Formula, Method, Interfacial energy γ [J/m^2]
Ni₃Ge/ZnS(110) interface, ML-DFT-r2SCAN, 1.4
PtGe/O-terminated diamond(001) interface, ML-DFT-r2SCAN, -0.9
PtAl₂/ZnTe(001) interface, ML-DFT-r2SCAN, 0.9
Eu/N-terminated diamond(001) interface, ML-DFT-r2SCAN, 1.0
Fe₃Pt/3C-SiC(001) interface, ML-DFT-r2SCAN, 2.2
ErAs/BeTe(001) interface, ML-DFT-r2SCAN, 0.4
"Fe₃Si/Si(001) interface, with interfacial Se", ML-DFT-r2SCAN, 2.0
Lu₃Si₅/CdTe(001) interface, ML-DFT-r2SCAN, 0.1
YGa2 on AlN(10-10), ML-DFT-r2SCAN, 1.7
Ti₂Ga/CdS(0001) interface, ML-DFT-r2SCAN, -0.6
LaPb3 on Si(111), ML-DFT-r2SCAN, 0.4
Ni₃Ge/AlP(110) interface, ML-DFT-r2SCAN, 1.0
Mg/GaN(0001) interface, ML-DFT-r2SCAN, -0.5
Y₅Sn₃/Ge(111) interface, ML-DFT-r2SCAN, -0.3
IrGe on InAlP2(110), ML-DFT-r2SCAN, 0.8
Ni₂Si/InAlP₂(001) interface, ML-DFT-r2SCAN, 1.3
CrB on InAlAs2(001), ML-DFT-r2SCAN, 2.2
TiGe2 on BP(110), ML-DFT-r2SCAN, 1.5
TiSi/diamond(111) interface, ML-DFT-r2SCAN, 2.9
Zr3In on GaAs(001), ML-DFT-r2SCAN, -0.5
RhPb₂/β-Ga₂O₃(010) interface, ML-DFT-r2SCAN, 1.5
ZrNi₃/β-Ga₂O₃(100) interface, ML-DFT-r2SCAN, -1.0
Cr/ZnSe(001) interface, ML-DFT-r2SCAN, 1.9
"MgIr₂/Si(110) interface, with interfacial Al", ML-DFT-r2SCAN, -0.7